## Ba solute in hcp Co at 400 K
ML-DFT-r2SCAN results
intergranular segregation free energy: -2.07 eV

## Pt with Au in solid solution (900 K)
ML-DFT-r2SCAN results
intergranular segregation free energy: -0.14 eV

## Al with H in solid solution (750 K)
ML-DFT-r2SCAN results
intergranular segregation free energy: -0.18 eV

## Pt with Ca in solid solution (550 K)
ML-DFT-r2SCAN results
intergranular segregation free energy: -0.84 eV

## Cu with Br in solid solution (850 K)
ML-DFT-r2SCAN results
intergranular segregation free energy: -1.10 eV

## Bi in Cu at 850 K
ML-DFT-r2SCAN results
intergranular segregation free energy: -1.01 eV

## Pt with Ir in solid solution (900 K)
ML-DFT-r2SCAN results
intergranular segregation free energy: 0.05 eV

## Cu with Se in solid solution (500 K)
ML-DFT-r2SCAN results
intergranular segregation free energy: -0.83 eV

## Co with Cd in solid solution (650 K)
ML-DFT-r2SCAN results
intergranular segregation free energy: -0.67 eV

## Au with Ba in solid solution (600 K)
ML-DFT-r2SCAN results
intergranular segregation free energy: -1.63 eV

## Cu with O in solid solution (500 K)
ML-DFT-r2SCAN results
intergranular segregation free energy: -0.87 eV

## Al with Zn in solid solution (450 K)
ML-DFT-r2SCAN results
intergranular segregation free energy: -0.16 eV

## Rh with P in solid solution (900 K)
ML-DFT-r2SCAN results
intergranular segregation free energy: -1.44 eV

## Ta with Na in solid solution (600 K)
ML-DFT-r2SCAN results
intergranular segregation free energy: -1.02 eV

## Al with Mn in solid solution (550 K)
ML-DFT-r2SCAN results
intergranular segregation free energy: -0.10 eV

## Rh with Zr in solid solution (900 K)
ML-DFT-r2SCAN results
intergranular segregation free energy: -0.52 eV